Properties predicted by machine learning for materials that may not exist (not simulated directly):

Calculations on tetragonal Sc$_5$AuGa$_4$ [P4/mmm] with ML-r2SCAN yield a shear modulus of 37 GPa.
With ML-r2SCAN, we obtain for NASICON-type TlTi$_2$(PO$_4$)$_3$ a shear modulus of 61 GPa.
Calculations on the Fe (100)–1L antimonene interface with ML-r²SCAN+rVV10 with HSE06 band edges (remark: this method failed a lab check) yield an E$_c$ − E$_F$ at the interface of 1.0 eV.
With an ML model of a dielectric-dependent hybrid + spin-orbit coupling, we obtain for the junction between SrGeO$_3$ and PbTiO$_3$, pseudomorphic on CaZr$_{0.5}$Ge$_{0.5}$S$_3$(001) (remark: this method failed a lab check) a VBO (first layer relative to the second layer) of -1.2 eV.
Calculations on rhombohedral PtIrTe$_6$ [R$\bar{3}$] with ML-r²SCAN+rVV10 yield a formation enthalpy of -0.2 eV atom⁻¹.
With ML-r²SCAN+rVV10, we obtain for amorphous W35H37Si28 at 1.772 g/cm³ (remark: a learned potential made the glass) an E$_{form}$ of 0.2 eV atom⁻¹.
Calculations on orthorhombic Ga$_3$GeSe$_2$ [Immm] with ML-r2SCAN yield a predicted electronic band gap of 0.0 eV.
Calculations on monoclinic K$_3$H$_3$P$_2$O$_8$ [C2/m] with ML-r2SCAN yield a predicted electronic band gap of 6.0 eV.
Calculations on triclinic Na$_2$In$_2$B$_2$P$_4$O$_{16}$(OH)$_2$ [P$\bar{1}$] with ML-r2SCAN yield a hole mass of 7 m_e.
With ML-r2SCAN, we obtain for rhombohedral KIn(CO$_3$)$_2$ (0001) [R$\bar{3}$] a VBM depth below vacuum of 4.6 eV.
Calculations on CdPuO4 [C2/m] with ML-r2SCAN (remark: without LO-TO splitting) yield a highest phonon wavenumber at q = 0 (without LO–TO splitting) of 706 1/cm.
Calculations on the 3C-SiC (001)/SnP$_3$ interface with ML-r2SCAN yield an areal energy density of the interface of 1.4 J m⁻².